Machine-learning estimates, not calculations

Crystal	Symmetry	Case	Functional	Remark	Result
rutile SnO₂	-	(Si_Sn–V_Sn) defect complex	ML-HSE06 hybrid DFT	shallow levels aren't counted	(+/2+) defect level above the top of the valence band 0.02 eV
Mg1 O1	-	(In_Mg–Ti_Mg) defect complex	ML-predicted HSE06 hybrid DFT	shallow levels aren't counted	(+/2+) defect level above the top of the valence band 4.46 eV
ordered Hf₀.₅Zr₀.₅O₂	Pc	(In_Zr–Liᵢ) defect complex, ordered alloy structure	ML-predicted HSE06 hybrid DFT	shallow levels aren't counted	(0/+) defect level above the top of the valence band 0.49 eV
monoclinic HfO₂	P2₁/c	(Ag_Hf–Ba_Hf) defect complex	surrogate HSE06 hybrid DFT	shallow levels aren't counted	(5-/4-) defect level above the top of the valence band 2.81 eV
wurtzite ZnO	P63mc	B on Zn's site next to Ta on Zn's site	ML-HSE06 hybrid DFT	shallow levels aren't counted	(2+/3+) defect level above the top of the valence band 1.84 eV
β-Si₃N₄	-	(Ca_Si–Li_Si) defect complex	ML-HSE06 hybrid DFT	shallow levels aren't counted	(4-/3-) defect level above the top of the valence band 3.19 eV
Al1 N1	-	(Br_N–Ti_Al) defect complex	ML-predicted HSE06 hybrid DFT	shallow levels aren't counted	(2+/3+) defect level above the top of the valence band 2 eV
Ga1 N1	-	(Cu_Ga–Nᵢ) defect complex	estimated HSE06 hybrid DFT	shallow levels aren't counted	(-/0) defect level above the top of the valence band 1.61 eV
cubic Y₂O₃	-	(Ca_Y–P_O) defect complex	ML-predicted HSE06 hybrid DFT	shallow levels aren't counted	(-/0) defect level above the top of the valence band 3 eV
Hf1 O4 Si1	I4₁/amd	(C_O–Coᵢ) defect complex	estimated HSE06 hybrid DFT	shallow levels aren't counted	(4+/5+) defect level above the top of the valence band 1.65 eV
alpha-SnO	-	(C_O–Hf_Sn) defect complex	surrogate HSE06 hybrid DFT	shallow levels aren't counted	(0/4+) defect level above the top of the valence band 0.23 eV
α-Al₂O₃	-	(Cl_O–Sn_Al) defect complex	ML-HSE06 hybrid DFT	shallow levels aren't counted	(0/2+) defect level above the top of the valence band 5.12 eV
O4 Si1 Zr1	I4₁/amd	(P_Si–Se_O) defect complex	ML-estimated HSE06 hybrid DFT	shallow levels aren't counted	(+/2+) defect level above the top of the valence band 0.83 eV
α-quartz SiO₂	P3₂21	(Sb_Si–Sr_Si) defect complex	ML-estimated HSE06 hybrid DFT	shallow levels aren't counted	(+/2+) defect level above the top of the valence band 0.5 eV
cubic Sc2O3	Ia-3	Zn on Sc's site next to interstitial F	ML-predicted HSE06 hybrid DFT	shallow levels aren't counted	(0/+) defect level above the top of the valence band 0.52 eV
bixbyite In₂O₃	-	(As_O–Ga_In) defect complex	estimated HSE06 hybrid DFT	shallow levels aren't counted	(+/3+) defect level above the top of the valence band 1.75 eV